Estimated by a model fitted to DFT

At the ML-predicted r2SCAN+rVV10 level, Fm-3m Co2FeAl(110) on P6/mmm BaAg5(0001) shows a work of separation (WoS) of 2.47 J m⁻². At the ML-predicted r2SCAN+rVV10 level, a Ca(110) [Fm-3m]/SrF<sub>2</sub>(110) [Fm-3m] stack (remark: this method failed a lab check: work of separation) shows a work of separation (WoS) of 1.1 J m⁻².